Estimates, from a fitted model

Each compound, then its ML-estimated band gap [eV]
Sr0.3Cd0.7HgGeSe4 is 1.75
Ba11Os4O24 is 0.73
BaRbYGeS4 is 2.73
RbSbSe0.8S1.2 is 1.77
hafnium potassium selenide HfK4Se4 is 2.80
Nd1.91Ce0.09CuO4 is 1.76
C2Mo4F2O11 is 1.82
Cs2MnGeTe3 is 1.66